formula & functional & remark & V$_{th}$ shift [V] \\
\hline
amorphous SiO$_{2}$/HfO$_{2}$ interface modified by an oxide layer of 50 at.% C and 50 at.% W on a cation basis & ML-DFT (r2SCAN) & a learned potential made the glass; this method failed a lab check; the HfO2 is largely crystalline & -0.342 \\
amorphous SiO$_{2}$/HfO$_{2}$ interface modified by an oxide layer of 75 at.% B and 25 at.% Pb on a cation basis & ML-DFT (r2SCAN) & a learned potential made the glass; this method failed a lab check; the HfO2 is largely crystalline & -0.513 \\
amorphous SiO2/HfO2 with an oxide layer of 75% Be and 25% W & ML-DFT (r2SCAN) & a learned potential made the glass; this method failed a lab check; the HfO2 is largely crystalline & 0.095 \\
amorphous SiO$_{2}$/HfO$_{2}$ interface modified by an oxide layer of 75 at.% Pa and 25 at.% Sr on a cation basis & ML-DFT (r2SCAN) & a learned potential made the glass; this method failed a lab check; the HfO2 is largely crystalline & -0.366 \\
amorphous SiO$_{2}$/HfO$_{2}$ interface modified by an oxide layer of 75 at.% Tb and 25 at.% Ca on a cation basis & ML-DFT (r2SCAN) & a learned potential made the glass; this method failed a lab check; the HfO2 is largely crystalline & -0.559 \\
amorphous SiO2/HfO2 with an oxide layer of 75% Na and 25% Mg & ML-DFT (r2SCAN) & a learned potential made the glass; this method failed a lab check; the HfO2 is largely crystalline & -1.325 \\
amorphous SiO$_{2}$/HfO$_{2}$ interface modified by an oxide layer of 50 at.% Sr and 50 at.% Th on a cation basis & ML-DFT (r2SCAN) & a learned potential made the glass; this method failed a lab check; the HfO2 is largely crystalline & -0.797 \\
amorphous SiO2/HfO2 with an oxide layer of 75% Ti and 25% Ba & ML-DFT (r2SCAN) & a learned potential made the glass; this method failed a lab check; the HfO2 is largely crystalline & -0.495 \\
amorphous SiO$_{2}$/HfO$_{2}$ interface modified by an oxide layer of 75 at.% Na and 25 at.% Sc on a cation basis & ML-DFT (r2SCAN) & a learned potential made the glass; this method failed a lab check; the HfO2 is largely crystalline & -1.308 \\
amorphous SiO2/HfO2 with an oxide layer of 75% P and 25% Pb & ML-DFT (r2SCAN) & a learned potential made the glass; this method failed a lab check; the HfO2 is largely crystalline & -0.700 \\
amorphous SiO2/HfO2 with an oxide layer of 50% Lu and 50% La & ML-DFT (r2SCAN) & a learned potential made the glass; this method failed a lab check; the HfO2 is largely crystalline & -0.449 \\
amorphous SiO$_{2}$/HfO$_{2}$ interface modified by an oxide layer of 75 at.% Yb and 25 at.% Ho on a cation basis & ML-DFT (r2SCAN) & a learned potential made the glass; this method failed a lab check; the HfO2 is largely crystalline & -0.290 \\